Machine-learning estimates:

[ML-r2SCAN+rVV10] glassy (SnO2)0.61(SiO2)0.33(GeO2)0.06 (remark: a learned potential made the glass): per-atom formation energy = -2.08 eV atom⁻¹
[ML-r2SCAN+rVV10] glassy Si0.76La0.12B0.12O1.298N0.388 (remark: a learned potential made the glass): per-atom formation energy = -2.52 eV atom⁻¹
[ML-r2SCAN meta-GGA] melt-quenched amorphous W61Ni26Hf7Al6 (remark: a learned potential made the glass): per-atom formation energy = 0.20 eV atom⁻¹
[ML-r2SCAN+rVV10] glassy (ZrO2)0.678(Sc2O3)0.17(SrO)0.152 (remark: a learned potential made the glass): per-atom formation energy = -3.67 eV atom⁻¹
[ML-r2SCAN+rVV10] glassy Si14Sb14Te36Se36 (remark: a learned potential made the glass): per-atom formation energy = -0.14 eV atom⁻¹
[ML-r2SCAN+rVV10] glassy (Nb2O5)0.653(BaO)0.347 (remark: a learned potential made the glass): per-atom formation energy = -2.99 eV atom⁻¹
[ML-r2SCAN+rVV10] amorphous Ta62Sr38 oxide (remark: a learned potential made the glass): per-atom formation energy = -3.20 eV atom⁻¹
[ML-r2SCAN meta-GGA] melt-quenched amorphous Fe76Nb7Al3B14 (remark: a learned potential made the glass): per-atom formation energy = 0.05 eV atom⁻¹
[ML-r2SCAN+rVV10] glassy (Al2O3)0.25(WO3)0.338(ZnO)0.311(In2O3)0.101 (remark: a learned potential made the glass): per-atom formation energy = -2.39 eV atom⁻¹
[ML-r2SCAN meta-GGA] melt-quenched amorphous Mg48Fe37Zr15 (remark: a learned potential made the glass): per-atom formation energy = 0.15 eV atom⁻¹
[ML-r2SCAN+rVV10] glassy (La2O3)0.55(MgO)0.45 (remark: a learned potential made the glass): per-atom formation energy = -3.42 eV atom⁻¹
[ML-r2SCAN+rVV10] glassy (La2O3)0.342(HfO2)0.376(ZnO)0.282 (remark: a learned potential made the glass): per-atom formation energy = -3.38 eV atom⁻¹
[ML-r2SCAN+rVV10] glassy (SiO2)0.824(La2O3)0.106(K2O)0.071 (remark: a learned potential made the glass): per-atom formation energy = -3.11 eV atom⁻¹
[ML-r2SCAN meta-GGA] melt-quenched amorphous Ni39Zr29W9B23 (remark: a learned potential made the glass): per-atom formation energy = -0.28 eV atom⁻¹
[ML-r2SCAN+rVV10] glassy Al0.3In0.28Ge0.26Si0.16O0.684N0.684 (remark: a learned potential made the glass): per-atom formation energy = -1.54 eV atom⁻¹
[ML-r2SCAN+rVV10] glassy Hf0.64La0.25Zr0.11O0.577N0.865 (remark: a learned potential made the glass): per-atom formation energy = -2.49 eV atom⁻¹